# Predictions of a model fitted to DFT (not simulated directly)

Calculations on Se vacancy (V(Se)) diffusion in PtO5Se (space group I-4) (path: the easiest) with ML-r²SCAN on a learned potential's paths yield a diffusion barrier of 2.20 eV. Calculations on Mg vacancy (V(Mg)) diffusion in dimagnesium silicide (Mg2Si) (space group Fm-3m) (ion charge: 2, path: the easiest) with ML-r²SCAN on a learned potential's paths yield a diffusion barrier of 0.49 eV. Calculations on interstitial P diffusion in silicon monophosphide (SiP) (space group C2/m) (path: the easiest) with ML-HSE06 on a learned potential's paths yield a diffusion barrier of 0.44 eV. Calculations on N vacancy (V(N)) diffusion in NbTi3N4 (space group Pm-3m) (path: the easiest) with ML-r²SCAN on a learned potential's paths yield a diffusion barrier of 2.85 eV.